Output of a DFT surrogate for possibly hypothetical materials.

zirconium (P63/mmc, No. 194), Mn at infinite dilution; ML-r²SCAN; heat of solution ΔH_sol from the pure element 0.36 eV
AuCo4Ti (F-43m, No. 216); ML-r²SCAN; modulus of rigidity (G) 65 GPa